# Approximate values from a learned model for materials that may not exist

- ZnMgSrN₂ (P3m1), 300 K: ML-r2SCAN meta-GGA lattice contribution to thermal conductivity in the isotopically pure limit 7 W m-1 K-1
- Ga₄Sb₃P (I4̄2m): ML-r2SCAN+rVV10 estimated E_gap 0.8 eV
- Li₂MgP₂Nb₂O₈ (P2/m): ML-r2SCAN meta-GGA high-frequency dielectric constant ε_∞ (r2SCAN) 4.8
- W₂Si₃O₁₂ (P321): ML-r2SCAN meta-GGA static relative permittivity 10
- CrBaSe₂ (P4/nmm): ML-r2SCAN+rVV10 ħω_p 0.8 eV
- C₆H₁₂PN₃S (R3m): ML-HSE06 hybrid DFT electronic part of the relative permittivity (ε_el) 2.8
- Pb(001) on top of LiF(001): ML-r2SCAN+rVV10 with HSE06 band edges φ_Bn 6.1 eV
- YRh2 on Ge(111): ML-r2SCAN meta-GGA interfacial energy -0.1 J/m^2